Machine-learning estimates, not calculations

Crystal, Space group, Case, Method, Complex binding energy for (Fe_Hf–Ti_Hf) (q = 0) from Fe_Hf (q = 0) + Ti_Hf (q = 0) (positive = bound) [eV]
monoclinic hafnia, #14, titanium substituting for hafnium neighboring iron substituting for hafnium (TiHf–FeHf), surrogate HSE06, 0.11